- trigonal Mg2Rh3Te (P-3m1, no. 164), (0001) facet: ML-r²SCAN+rVV10 WF 4.5 eV
- monoclinic CeC (C2/m, no. 12), (1 1 -1) facet: ML-DFT-r2SCAN WF 2.4 eV
- hexagonal U5N6 (P6_3/mcm, no. 193), (11-21) facet: ML-DFT-r2SCAN WF 2.8 eV
- Ti3Co2Rh (P4/mmm), (001) surface: ML-DFT-r2SCAN WF 4.0 eV
- MgInGa2 (P4/mmm), (111) surface: ML-DFT-r2SCAN WF 3.9 eV
- trigonal Zr6SN2 (P-31m, no. 162), (10-11) facet: ML-DFT-r2SCAN WF 3.1 eV
- SrIn12Cu4Si2 (Cmmm), (010) surface: ML-DFT-r2SCAN WF 4.0 eV
- tetragonal TlGaSn7Ge2Te4S3 (P4mm, no. 99), (0 0 1) facet: ML-r²SCAN+rVV10 WF 3.8 eV
- cubic Pt (Im-3m, no. 229), (1 0 0) facet: ML-DFT-r2SCAN WF 5.6 eV
- Pd5PbSb (P4/mmm), (111) surface: ML-DFT-r2SCAN WF 4.5 eV
- YPtAuZn (R3m), (11-20) surface: ML-DFT-r2SCAN WF 3.9 eV
- YAu3 (P63/mmc), (20-21) surface: ML-DFT-r2SCAN WF 4.2 eV